A fitted model's guesses for real and hypothetical materials (not simulated directly):

Task: estimate the ML-HSE06 hybrid DFT result for C16H17AsO3S [P-1].
Answer: estimated electronic band gap 4.2 eV

Q: What does ML-HSE06+D3 give for Mg3TeO6 [R3]?
A: The estimated electronic band gap is 5.2 eV.

Q: What does ML-HSE06+D3 give for HgBeB4C16N16 [P-3m1]?
A: The estimated electronic band gap is 6.9 eV.

Q: What does ML-DD-RSH-CAM with spin-orbit coupling give for CaLa2Te4 [Pnma]?
A: The estimated electronic band gap is 1.5 eV.

Task: estimate the ML-HSE06 hybrid DFT result for BaLaSb<sub>2</sub>S<sub>6</sub> [No. 63].
Answer: estimated electronic band gap 0.0 eV

Q: What does ML-HSE06 hybrid DFT give for Mn<sub>5</sub>H<sub>13</sub>N<sub>3</sub>O<sub>3</sub> [No. 15]?
A: The estimated electronic band gap is 2.9 eV.

Task: estimate the ML-HSE06 hybrid DFT result for ordered InAs<sub>0.8</sub>P<sub>0.2</sub> [No. 82].
Answer: estimated electronic band gap 0.6 eV

Task: estimate the ML-HSE06 hybrid DFT result for Ga<sub>13</sub>Cu<sub>2</sub>PdAu<sub>4</sub> [No. 198].
Answer: estimated electronic band gap 0.0 eV

Task: estimate the ML-HSE06+D3 result for Cd<sub>4</sub>(SeH)Se<sub>3</sub>Cl [No. 11].
Answer: estimated electronic band gap 2.1 eV

Q: What does ML-HSE06 hybrid DFT give for BaSi4O9 [P1]?
A: The estimated electronic band gap is 6.5 eV.

Task: estimate the ML-GW (G0W0@HSE06) result for B2NbAl [Fm-3m].
Answer: estimated electronic band gap 0.1 eV

Q: What does ML-G0W0 with spin-orbit coupling give for Zn3CdSe4 [Pmn21]?
A: The estimated electronic band gap is 2.4 eV.

Task: estimate the ML-HSEsol result for B<sub>4</sub>P<sub>2</sub>Pb<sub>6</sub>S<sub>15</sub> [No. 166].
Answer: estimated electronic band gap 2.3 eV

Task: estimate the ML-HSE06 hybrid DFT result for AlGeAsSe [No. 164].
Answer: estimated electronic band gap 1.1 eV

Task: estimate the ML-HSE06 hybrid DFT result for TiGa<sub>3</sub>O<sub>5</sub> [No. 12].
Answer: estimated electronic band gap 2.8 eV

Task: estimate the ML-HSE06 hybrid DFT result for Li<sub>7</sub>Ag<sub>32</sub>AuF<sub>40</sub> [No. 75].
Answer: estimated electronic band gap 1.1 eV

Q: What does ML-HSE06 hybrid DFT give for Ba2Co3N2 [Cmce]?
A: The estimated electronic band gap is 0.0 eV.

Task: estimate the ML-HSE06 hybrid DFT result for CsPdBiS3 [Cmcm].
Answer: estimated electronic band gap 1.4 eV

Q: What does ML-HSE06 hybrid DFT give for Sb2Te3As2S3 [P-1]?
A: The estimated electronic band gap is 1.0 eV.

Task: estimate the ML-HSE06 hybrid DFT result for SbAsOSeS [P21].
Answer: estimated electronic band gap 2.4 eV

Task: estimate the ML-G0W0 with spin-orbit coupling result for Bi<sub>16</sub>Sn<sub>15</sub>WO<sub>56</sub> [No. 2].
Answer: estimated electronic band gap 1.4 eV

Task: estimate the ML-HSE06 hybrid DFT result for In<sub>2</sub>Ga<sub>4</sub>Sb<sub>3</sub>As<sub>3</sub> [No. 12].
Answer: estimated electronic band gap 0.5 eV

Q: What does ML-HSE06 hybrid DFT give for Si<sub>9</sub>H<sub>8</sub>INO<sub>2</sub>S [No. 2]?
A: The estimated electronic band gap is 3.1 eV.

Task: estimate the ML-HSE06 hybrid DFT result for Na3AgPdSnSe4 [Pmn21].
Answer: estimated electronic band gap 1.4 eV